Estimated by a model fitted to DFT

formula  system  theory  remark  ε(0/-1) referenced to the valence band edge [eV]
monoclinic HfO2  Cu on Hf's site next to interstitial Cu  ML-HSE06  shallow levels aren't counted  2.66